ML-r²SCAN+rVV10 gives Sr2Ag4GaBi3 (P-4m2) a ħω_p,min of 2.1 eV.
ML-r²SCAN+rVV10 predicts that amorphous Y41P32Ta20Sc7 oxide (remark: a learned potential made the glass) has a mean cationic coordination number ⟨CN⟩ of 5.6.
ML-r²SCAN+rVV10 predicts that glassy Ge26Te74 (remark: a learned potential made the glass) has an average bond distance of 2.70 Å.
ML-r2SCAN predicts that thorium(IV) carbide (ThC) (Cm) has an electronic DOS g(E_F) of 0.46 per eV per atom.
ML-r2SCAN gives K7Na2Zn7Ge3P10 (P2) an electron Fröhlich parameter α_e of 1.2.
ML-r2SCAN gives ScTe4Mo6Se4 (R-3) a single-crystal elastic constant C33 of 153 GPa.
ML-r2SCAN predicts that Tb24Nb3InOs10C32 (R3m) has an interband contribution to ε_2 at 3 eV of 12.
ML-r2SCAN gives BaGeC (Immm) a −ε_1/ε_2 at 633 nm of 0.1.
ML-r2SCAN gives SrSc4Ti3NbCo4Ir2 (C2/m) an interband contribution to ε_2 at 0.5 eV of 43.
ML-r2SCAN predicts that NiAgZn4 (P6/mmm) has an interband contribution to ε_2 at 5 eV of 5.0.
ML-r2SCAN predicts that Sm2Rh3Ge5 (Ibam) has an interband contribution to ε_2 at 0.75 eV of 42.
ML-HSE06 gives Rb2Mg2RhSb3O12 (Pna21) an estimated minimum direct band gap of 3.2 eV.
ML-r2SCAN predicts that Nb4Cu (P-3m1) has a ρ of 8.6 g/cm^3.
ML-r2SCAN gives KIn4Ru3O14 (C2) a maximum local magnetic moment of 1.4 μB.
ML-r2SCAN predicts that NiAuIn3 (P3m1) has an electronic DOS g(E_F) of 0.27 per eV per atom.
ML-r²SCAN+rVV10 predicts that a film of Cu3Au(111) on wurtzite-structured BeO(10−10) (remark: this method failed a lab check) has a Young–Dupré contact angle of 127 degrees.